Output of a DFT surrogate for materials that may not exist.

ML-PBEsol gives WY3B [Pm-3m] an estimated band gap of 0.00 eV.

ML-r2SCAN gives Sn29AlC29N [P31m] an estimated band gap of 0.51 eV.

ML-r²SCAN+rVV10 gives the BiPd2BaSb(1 0 -1) surface [P2_1/m] a surface energy of 0.86 J/m2.

ML-r2SCAN gives amorphous HfO2-Ta2O5-ZrO2-SiO2 (molar ratio 46.7:19.8:25.1:8.4) (remark: a learned potential made the glass) a static dielectric constant of 18.1.

ML-r2SCAN predicts that amorphous Ni78W17P5 (remark: a learned potential made the glass) has a formation energy of 0.04 eV/atom.

ML-r²SCAN+rVV10 with HSE06 band edges gives Cu3Au(111)/corundum-structured Al2O3(01−12) an electron barrier of 4.24 eV.

ML-r²SCAN on a learned potential's paths gives Tl migration by the interstitial mechanism in Tl3AsS4 [Pmn21] (charge: 1, path: the easiest) a migration barrier of 0.24 eV.

ML-r²SCAN+rVV10 with HSE06 band edges gives the In(001)–1L MoS2 interface (remark: this method failed a lab check) an electron barrier of 0.34 eV.

ML-DD-RSH-CAM predicts that substitutional manganese on the tantalum site (MnTa) in HoTaO4 (holmium tantalate) [C2/c] (remark: further charges may be stable; 4f levels left out) has a transition level above valence band (+1/0) of 0.68 eV.

ML-r2SCAN predicts that Cu3Ni2As [Fd-3m] has a phonon-limited resistivity at 300 K of 19.1 μΩ cm.

ML-r2SCAN gives a neutral vacancy on the nitrogen sublattice (VN) in PuLi2N2 [P-3m1] (in the nitrogen-rich limit) a formation energy of 3.04 eV.

ML-r2SCAN predicts that Er5Si3/Si(110) has an interface energy of 0.62 J/m².

ML-r²SCAN+rVV10 predicts that amorphous Cu84W16 at 2.310 g/cm³ (remark: a learned potential made the glass) has a Young's modulus of 131 GPa.

ML-r²SCAN+rVV10 with HSE06 band edges predicts that a C54 RuAl2(001)/cubic PbTe(110) heterostructure, coincidence cell 3 has a valence offset (film less substrate) of 0.97 eV.

ML-r2SCAN gives NiInLa3S7 [P1] a mean electron effective mass of 9.8 m_e.

ML-HSE06 with spin–orbit coupling predicts that the interface of Ga0.125Al0.875Sb with Ga0.8125In0.1875Sb (substrate: In0.6875Al0.3125Sb(110)) (remark: this method failed a lab check) has a hole barrier from the first layer into the second of -0.37 eV.

ML-r2SCAN predicts that an amorphous SiO2–HfO2 dielectric stack incorporating a layer of Sr–Ta–O with cation fractions of 75% Sr and 25% Ta (remark: a learned potential made the glass; this method failed a lab check; the HfO2 is largely crystalline) has a threshold shift of -0.932 V.

ML-r2SCAN predicts that In2NiAg8 [C2/m] has an estimated band gap of 0.00 eV.

ML-r2SCAN predicts that amorphous Se60Si33Ge7 (remark: a learned potential made the glass) has a static dielectric constant of 7.30.

ML-HSE06 with spin–orbit coupling predicts that Zn0.1875Mg0.8125S0.1875Se0.8125/In0.75Al0.25As0.875Sb0.125 on InAs(001) (remark: this method failed a lab check) has a hole barrier from the first layer into the second of -1.55 eV.

an ML model of the bands' velocities (r²SCAN, with PBEsol's spin-orbit correction) gives Sr6Mg3Co3Au2 [R3m] a plasma energy in r2SCAN of 1.94 eV.

ML-r²SCAN with hybrid band edges gives an a-Tm0.9Ga0.1O1.45/GaN stack (remark: a learned potential made the glass; this method failed a lab check; 4f levels left out) an electron barrier of 1.26 eV.

ML-r²SCAN+U and HSE06 predicts that Fe4CaBaO7 [Cc] has a static dielectric constant of 16.2.

ML-r²SCAN+rVV10 gives the SnCs2Cl4(1 0 2) surface [Pnma] a surface energy of 0.20 J/m2.